# Learned estimates of DFT results for materials that may not exist (not first-principles results)

Formula & Space group & System & Functional & Remark & Result \\
\hline
CdAs$_{2}$O$_{4}$ & P2$_{1}$/c, no. 14 & Be-on-Cd substitution & ML-DD-RSH-CAM & further charges may be stable & acceptor level (0/-) above E$_{v}$ 4.8 eV \\
Tm$_{10}$In$_{9}$Ge$_{6}$Rh$_{6}$ & P4mm, no. 99 & - & ML-r²SCAN & - & ΔE$_{f}$ -0.8 eV/atom \\
BaCu$_{4}$Ga & Cmmm, no. 65 & - & ML-r²SCAN & - & bulk modulus 75 GPa \\
Pd$_{3}$Ag$_{2}$Zn & Imm2, no. 44 & - & ML-r²SCAN & - & bulk modulus 142 GPa \\